1. InVMg₂ (space group No. 123): ML-r²SCAN transverse sound velocity 3.08 km s⁻¹
2. NiCsBaF₆ (space group No. 5): ML-r2SCAN+U transverse sound velocity 1.70 km s⁻¹
3. Sr₃S (space group No. 166): ML-r2SCAN+rVV10 transverse sound velocity 1.73 km s⁻¹
4. GaInSr (space group No. 186): ML-r²SCAN transverse sound velocity 2.50 km s⁻¹